Properties predicted by machine learning for known or invented materials

| Formula | Space group | System | Theory | Remark | Result |
|---|---|---|---|---|---|
| Sc2Mn3Cr4S12 | No. 13 | Sn_Sc, Δμ at the growth limit of lowest defect ΔHf | ML-r2SCAN with HSE06 band edges | further charges may be stable | formation energy with the Fermi level at midgap 0.58 eV |
| hexagonal Nb2AlC(0001)/cubic MgAu(110) junction | - | - | ML-r2SCAN+rVV10 | this method failed a lab check | work per unit area to separate the interface into two free surfaces 3.24 J/m² |
| amorphous In31Ge5Te64 | - | - | ML-r²SCAN | a learned potential made the glass | total dielectric constant (electronic + ionic) 23.6 |
| IMg3Cl7 | No. 63 | - | ML-r2SCAN+rVV10 | - | compression modulus 23.0 GPa |
| ordered Al0.6Ga0.4AgS2 | No. 45 | Al_S, Δμ at the growth limit of lowest defect ΔHf | ML-r2SCAN with HSE06 band edges | further charges may be stable | formation energy with the Fermi level at midgap 4.41 eV |
| largely disordered BeV/a-Al2O3, with 2 interfacial O atoms per nm² | - | - | ML-r²SCAN | a learned potential made the glass | unrelaxed Wad 2.89 J/m² |
| AlCr3CuO | No. 15 | - | ML-HSE | - | estimated band gap 0.00 eV |
| Pb2MgBr6 | P-31m | (0001) surface | ML-r2SCAN+rVV10 | - | ionization potential (IP) 7.17 eV |
| Mo3Si2O13 | No. 2 | - | ML-r2SCAN+U | - | static relative permittivity 12.4 |
| La2CuAg3 | No. 69 | (113) face | ML-r²SCAN | - | work function 3.16 eV |
| CrBr3 | R-3 | - | ML-r2SCAN+U+rVV10 and HSE06 | - | static relative permittivity 5.82 |
| interface between Mo(110) and CaWO4(001) | - | - | ML-r2SCAN+rVV10 with HSE06 band edges | - | Ec − EF at the interface 1.26 eV |
| LiTa2O4N | No. 63 | - | ML-r²SCAN | - | compression modulus 148 GPa |
| ScSnSb2 | No. 8 | - | ML-r²SCAN | - | formation energy -0.45 eV/atom |
| sodium digermanate | No. 14 | (10-2) face, from the bulk band edges | ML-HSE | - | ionization potential (IP) 7.47 eV |
| MoSc on amorphous ZrO2 with 7 O/nm² between them | - | - | ML-r²SCAN | a learned potential made the glass | unrelaxed Wad 3.91 J/m² |